formula  space group  system  functional  remark  result
Mo5Ge2  Ibam  Ge and Mo on each other's sites, charge: 0  ML-r²SCAN  -  E_f (close antisite pair) 2.3 eV
tetragonal Ag2ZnGeS4  I-4  indium dopant on a zinc site (In_{Zn}), in the growth that favours it most  ML-r²SCAN with HSE06 band edges  further charges may be stable  defect formation enthalpy with the Fermi energy at midgap 0.3 eV
trigonal Na2ThP2  P-3m1  -  ML-r²SCAN  -  ε_∞ 7.8
Hg0.0625Cd0.9375S/MgSe0.8125Te0.1875 on InP(001)  -  -  ML-HSE06 + SOC  this method failed a lab check  E_c(MgSe0.8125Te0.1875) - E_c(Hg0.0625Cd0.9375S) 1.3 eV
Ce(001) deposited on PbWO4(001)  -  -  ML-r²SCAN+rVV10  this method failed a lab check  W_sep 1.9 J m-2
OZn3Cl4  Pmn21  -  ML-r²SCAN and r²SCAN+rVV10  -  ε_∞ 3.1
triclinic Ra2CoF6  P-1  -  ML-r²SCAN+U and HSE06  -  ε_s 10
Mo  -  silver dissolved at low concentration  ML-r²SCAN  -  ΔH_sol (elemental solute reference) 2.0 eV
tetragonal TiNi2Si2  I4/mmm  -  ML-PBEsol  -  ΔE_f -0.7 eV per atom
R-3m Bi(0001) on Cmcm InI(111)  -  -  ML-r²SCAN+rVV10  this method failed a lab check  W_sep 0.4 J m-2
crystalline BaTi on top of HfO2, interfacial oxygen 2 nm⁻²  -  -  ML-r²SCAN  a learned potential made the glass  unrelaxed work of adhesion 3.0 J m-2
Hf2TiPt4Sb4  I-42m  -  ML-r²SCAN  -  m_e* 0.7 m_0